According to ML-r2SCAN, La₂GeRuO₈ (C2) (remark: without LO-TO splitting) has a highest phonon wavenumber at q = 0 (without LO–TO splitting) of 806 cm⁻¹. According to ML-r²SCAN+rVV10, BaSnSbI (C2/c) has an estimated bandgap energy of 0.28 eV. According to ML-r2SCAN, a neutral Ag vacancy (V_Ag) in Ag₃Te₄ (C2/m) (silver-rich environment) has a defect formation energy of 0.39 eV. At the ML-r²SCAN with HSE06 band edges level, a Cr contact on ZnO (0001) (remark: this method failed a lab check) shows an electron injection barrier of -0.36 eV. According to ML-r2SCAN, LuAs₃O₆ (0 1 0) (Pc) has an ionization potential (IP) of 6.22 eV. According to ML-r2SCAN, Ba₃₀Sr₄Pd₂Au₃ (Cmcm) has a ρ(300 K) of 109 μΩ cm. At the ML-r²SCAN+rVV10 level, the V₂C (110) (ζ-Fe2N structure)–Mo (110) interface (remark: this method failed a lab check) shows a W_sep of 4.71 J m-2. According to ML-r2SCAN, Cs2RhClF8 (Immm) has an effective hole mass of 23.2 m0. At the ML-r²SCAN on a learned potential's paths level, Cu vacancy diffusion in OCu₃ (Pm3̄m) (path: the easiest) shows a migration barrier of 0.35 eV. At the ML-r²SCAN with HSE06 band edges level, an O self-interstitial (Oᵢ) in MgB₄O₇ (magnesium tetraborate) (Pmn2₁) (under the most favorable growth conditions for the defect) (remark: further charges may be stable) shows an energy of defect formation with the Fermi level at the gap centre of 4.06 eV. According to ML-HSE06, Y₉Ag₈Se₁₄ (Pmc2₁) has an estimated bandgap energy of 0.00 eV. At the ML-r2SCAN level, C₂₈H₃₂Cl₂MnN₈O₂ (P1̄) shows a static dielectric constant of 4.26. At the ML-r²SCAN+rVV10 level, In₂₂Sb₂₆Se₅₂ glass (remark: a learned potential made the glass) shows a formation energy E_f of -0.32 eV/atom. At the ML-r2SCAN level, a neutral O vacancy (V_O) in NaNi₃O₄ (P2₁/c) (oxygen-rich environment) shows a defect formation energy of 2.59 eV. According to an ML model of a dielectric-dependent hybrid + SOC, the junction between β-Al₁.₂₅In₀.₂₅Ga₀.₅O₃ and β-Al₀.₇₅Ga₁.₂₅O₃ on β-Al₁.₅Ga₀.₅O₃(2̄01) (remark: this method failed a lab check) has a conduction-band offset (β-Al₀.₇₅Ga₁.₂₅O₃ minus β-Al₁.₂₅In₀.₂₅Ga₀.₅O₃) of -0.10 eV. At the ML-r2SCAN level, Cr₂N₃ (101̄1) (P6̄m2) shows a surface energy of 2.17 J m-2.